Estimates for ideal, clean interfaces

With ML-r2SCAN+rVV10, we obtain for the HfH2(101)/Hf(10-10) interface a work of separation (WoS) of 2.88 J/m^2.
Calculations on the TaIrTe4(001)/BiOI(001) interface with ML-r2SCAN+rVV10 (remark: this method failed a lab check: work of separation) yield a work of separation (WoS) of 0.25 J/m^2.
With ML-r2SCAN+rVV10, we obtain for Fm-3m ThGe(100) on P63/mmc Ti(0001) a work of separation (WoS) of 2.91 J/m^2.
Calculations on the Ag(111)/Lu2WO6(100) interface with ML-r2SCAN+rVV10 (remark: this method failed a lab check: work of separation) yield a work of separation (WoS) of 0.79 J/m^2.
Calculations on Fd-3m ZrW2(110) on P-3m1 Ta2C(0001) with ML-r2SCAN+rVV10 yield a work of separation (WoS) of 4.95 J/m^2.
With ML-r2SCAN+rVV10, we obtain for the Ni3Sn4(001)/In4Se3(010) interface (remark: this method failed a lab check: work of separation) a work of separation (WoS) of 0.69 J/m^2.
Calculations on the PdCu3(100)/Sr3P2O8(01-15) interface with ML-r2SCAN+rVV10 (remark: this method failed a lab check: work of separation) yield a work of separation (WoS) of 1.05 J/m^2.
With ML-r2SCAN+rVV10, we obtain for the Re(10-10)/CoPt(100) interface a work of separation (WoS) of 4.77 J/m^2.
Calculations on R-3c PrAlO3(01-12) on Fm-3m SrO(100) with ML-r2SCAN+rVV10 yield a work of separation (WoS) of 1.32 J/m^2.
With ML-r2SCAN+rVV10, we obtain for the LaPd3(110)/AlInP2(100) [zincblende (110)] interface (remark: this method failed a lab check: work of separation) a work of separation (WoS) of 2.5 J/m^2.
With ML-r2SCAN+rVV10, we obtain for the cubic La(100)/LuMg(111) interface a work of separation (WoS) of 1.81 J/m^2.
With ML-r2SCAN+rVV10, we obtain for the ZrW2(100)/Nb3Sn(100) interface a work of separation (WoS) of 5.64 J/m^2.
Calculations on the Hf2Si(001)/Th3N4(0001) interface with ML-r2SCAN+rVV10 (remark: this method failed a lab check: work of separation) yield a work of separation (WoS) of 2.94 J/m^2.
With ML-r2SCAN+rVV10, we obtain for R-3m Y2C(10-14) on Pm-3n Nb3Te(100) a work of separation (WoS) of 2.71 J/m^2.
Calculations on P-3m1 Ti2O(10-10) on F-43m YPtSb(100) with ML-r2SCAN+rVV10 (remark: this method failed a lab check: work of separation) yield a work of separation (WoS) of 3.19 J/m^2.
Calculations on Mo(110) on SiC(10−10) (4H structure) with ML-r2SCAN+rVV10 (remark: this method failed its lab check) yield an interfacial cleavage energy of 3.85 J/m^2.
Calculations on the BaTe(100)/tetragonal HfO2(001) interface with ML-r2SCAN+rVV10 yield a work of separation (WoS) of 0.86 J/m^2.
With ML-r2SCAN+rVV10, we obtain for the B-terminated Ta2B(001)/Ir(111) interface (remark: this method has passed no lab check, and failed one on pairs that react) an interfacial cleavage energy of 5.24 J/m^2.
Calculations on P213 CoSi(100) on I4/mcm Ba3TiS5(001) with ML-r2SCAN+rVV10 (remark: this method failed a lab check: work of separation) yield a work of separation (WoS) of 1.03 J/m^2.
With ML-r2SCAN+rVV10, we obtain for the Pb(100)/Co2Si(101) interface a work of separation (WoS) of 2.33 J/m^2.
With ML-r2SCAN+rVV10, we obtain for the WN(10-10)/CdSiAs2(110) interface (remark: this method failed a lab check: work of separation) a work of separation (WoS) of 0.4 J/m^2.
With ML-r2SCAN+rVV10, we obtain for the TiB(101)/Pb(001) interface (remark: this method has passed no lab check, and failed one on pairs that react) an interfacial cleavage energy of 1.82 J/m^2.
With ML-r2SCAN+rVV10, we obtain for P-3m1 SrZn2As2(0001) on I-42d SiO2(110) a work of separation (WoS) of 1.05 J/m^2.
Calculations on the Te(10-10)/MgBe2N2(0001) interface with ML-r2SCAN+rVV10 yield a work of separation (WoS) of 0.3 J/m^2.
Calculations on I4/mmm Pt2Si(101) on C2/m CoGe(001) with ML-r2SCAN+rVV10 yield a work of separation (WoS) of 3.19 J/m^2.
With ML-r2SCAN+rVV10, we obtain for Fm-3m TaN(100) on P4/mmm K2PdCl4(201) (remark: this method failed a lab check: work of separation) a work of separation (WoS) of 0.61 J/m^2.
With ML-r2SCAN+rVV10, we obtain for Fm-3m LaSe(100) on P6/mmm TiB2(10-12) a work of separation (WoS) of 2.2 J/m^2.
Calculations on the PdCu3(111)/NaI(100) interface with ML-r2SCAN+rVV10 (remark: this method failed a lab check: work of separation) yield a work of separation (WoS) of 0.65 J/m^2.
With ML-r2SCAN+rVV10, we obtain for the Fe3Al(111)/CaSO4(100) interface (remark: this method failed a lab check: work of separation) a work of separation (WoS) of 0.72 J/m^2.
With ML-r2SCAN+rVV10, we obtain for the diamond-structured C(111)/Tl(0001) interface (remark: this method failed its lab check) an interfacial cleavage energy of 0.66 J/m^2.
With ML-r2SCAN+rVV10, we obtain for Fm-3m BaF2(110) on P4/nmm AcOCl(001) a work of separation (WoS) of 0.57 J/m^2.
With ML-r2SCAN+rVV10, we obtain for the WO3(001)/ferroelectric orthorhombic HfO2(110) interface a work of separation (WoS) of 0.72 J/m^2.